Estimated by a model fitted to DFT

formula; case; method; remark; (2-/3-) CTL above the VBM [eV]
monoclinic hafnium dioxide; silver–iron defect pair (AgHf–FeHf); surrogate HSE; shallow levels aren't counted; 2.02